Estimates for ideal, clean interfaces

At the surrogate r2SCAN+rVV10 level, NaBr (100) with a Ta₂Si (101) overlayer (remark: this method failed a lab check: work of separation) shows a separation work of 0.65 J m⁻².

According to surrogate r2SCAN+rVV10, Hf (0001) with a TaNi₂ (112) overlayer has a separation work of 4.77 J m⁻².

According to surrogate r2SCAN+rVV10, Sr (001) on top of YF₃ (001) (β-YF3 type) (remark: this method failed a lab check: a work of adhesion's change between two substrates) has an ideal work of separation (W_sep) of 0.77 J m⁻².

At the surrogate r2SCAN+rVV10 level, Pnma PdGe(101) on P-3m1 HfTe2(0001) shows a separation work of 0.8 J m⁻².